| Formula | Space group | Functional | Sound velocity vT (shear mode) [km s⁻¹] |
|---|---|---|---|
| tantalum(V) chloride | Pnma, #62 | ML-r²SCAN+rVV10 | 1.41 |
| ThSnBr6 | P-31c | ML-r²SCAN+rVV10 | 1.25 |
| Ca2Ga3NiPd4 | P-4m2, #115 | ML-r2SCAN | 1.91 |
| CaIn2Zn2 | C2/m, #12 | ML-r2SCAN | 2.07 |
| Be2Ta2O7 | C2/m | ML-r2SCAN | 3.28 |
| O9P3Ru | P-1, #2 | ML-r2SCAN | 3.13 |
| Ge8Mg8Ni4PdPt | I4/m, #87 | ML-r2SCAN | 2.48 |
| GaPd2Pt2 | I4/mmm, #139 | ML-r2SCAN | 1.98 |
| Sc2InGaO6 | P41 | ML-r2SCAN | 3.84 |
| AlMo4S8 | R3m, #160 | ML-r2SCAN | 3.43 |
| Pt2SrZn3 | P6/mmm, #191 | ML-r2SCAN | 1.95 |
| Ca7V2Zn3In20Au3 | R-3m | ML-r2SCAN | 1.97 |
| Pd8Sb2Se | P4/mmm | ML-r2SCAN | 1.68 |
| Sc6Te8Y | Fm-3m, #225 | ML-r²SCAN+rVV10 | 2.57 |
| O11Se2SrTe2 | P-1, #2 | ML-r²SCAN+rVV10 | 2.12 |
| Sr13Cu2Ag2Sb4P6 | P3m1 | ML-r²SCAN+rVV10 | 2.40 |
| ScCuC | C2/m | ML-r2SCAN | 3.30 |
| Co6NbTi5 | Immm, #71 | ML-r2SCAN | 3.50 |
| Sc3Rh4Y | P4/mmm | ML-r2SCAN | 2.61 |
| Cu2Ge5Nb3Sc | I4132, #214 | ML-r2SCAN | 3.34 |
| Fe2Ga3In2Rh10V3 | P2/m, #10 | ML-r2SCAN | 2.80 |
| AsNiS3 | C2/m, #12 | ML-r²SCAN+rVV10 | 2.47 |
| Fe2Ir2Pt3 | C2/m, #12 | ML-r2SCAN | 2.38 |
| potassium hexachlorotungstate(V) | C2/c, #15 | ML-r²SCAN+U+rVV10 | 1.48 |